Estimated by a model fitted to DFT

* rutile RuO2(100) with a β-W(110) overlayer: ML-r2SCAN+rVV10 work of interfacial separation 4.63 J m-2
* orthorhombic NiSi(001) with a tetragonal TaAs(103) overlayer: ML-r2SCAN+rVV10 work of interfacial separation 2.56 J m-2